Surrogate-model predictions

When orthorhombic SrRuO3(100)/trigonal Ta2C(01-11) is calculated with ML-r²SCAN+rVV10, the W_sep is 3.68 J m⁻². We ran ML-r²SCAN+rVV10 on I4/mcm Hf2Si(001) on Fd-3m C(111) (remark: this method failed a lab check: work of separation) and found that its W_sep is 6.32 J m⁻². When hexagonal NbB2(0001)/orthorhombic Bi2GeO5(100) is calculated with ML-r²SCAN+rVV10 (remark: this method failed a lab check: work of separation), the W_sep is 3.75 J m⁻². We ran ML-r²SCAN+rVV10 on fcc Ag(110)/cubic LaZn(110) and found that its W_sep is 2.13 J m⁻². When fcc Pd(100)/orthorhombic K2PtS2(011) is calculated with ML-r²SCAN+rVV10 (remark: this method failed a lab check: work of separation), the W_sep is 1.21 J m⁻². When orthorhombic CaBr2(100)/monoclinic La2Si2O7(100) is calculated with ML-r²SCAN+rVV10, the W_sep is 0.7 J m⁻². When aragonite-type LaBO3(101)/cubic Rb2TeCl6(100) is calculated with ML-r²SCAN+rVV10, the W_sep is 0.33 J m⁻². We ran ML-r²SCAN+rVV10 on orthorhombic KNbO3(010)/zinc-blende BeTe(110) and found that its W_sep is 1.33 J m⁻². We ran ML-r²SCAN+rVV10 on hexagonal Hf5Ge3(10-10)/cubic LaSn3(110) and found that its W_sep is 2.55 J m⁻². When rocksaline MgMoN2(10-12)/tetragonal AlInP2(100) [zincblende (110)] is calculated with ML-r²SCAN+rVV10, the W_sep is 1.68 J m⁻². We ran ML-r²SCAN+rVV10 on Cmcm CaSO4(010) on P212121 Ag2GeO3(001) and found that its W_sep is 0.6 J m⁻². When cubic ZnS(110)/rhombohedral NdAlO3(10-14) is calculated with ML-r²SCAN+rVV10, the W_sep is 0.89 J m⁻². We ran ML-r²SCAN+rVV10 on La(111) on LiYF4(112) (scheelite structure) (remark: this method failed a lab check: a work of adhesion's change between two substrates) and found that its W_sep is 0.71 J m⁻². When 413 MAX phase AlTi4N3(0001)/1T-PtTe2(0001) is calculated with ML-r²SCAN+rVV10, the W_sep is 2.43 J m⁻². We ran ML-r²SCAN+rVV10 on cubic TiN(100)/defect chalcopyrite ZnIn2Se4(100) (remark: this method failed a lab check: work of separation) and found that its W_sep is 0.62 J m⁻². When orthorhombic ScSi(010)/B27-TiB(101) is calculated with ML-r²SCAN+rVV10, the W_sep is 2.93 J m⁻².